{"compound": "amorphous Fe78Co15P7", "method": "ML-r2SCAN", "remark": "a learned potential made the glass", "per-atom formation energy [eV/atom]": 0.02}
{"compound": "amorphous Zr97Al3 oxide", "method": "ML-r2SCAN+rVV10", "remark": "a learned potential made the glass", "per-atom formation energy [eV/atom]": -3.65}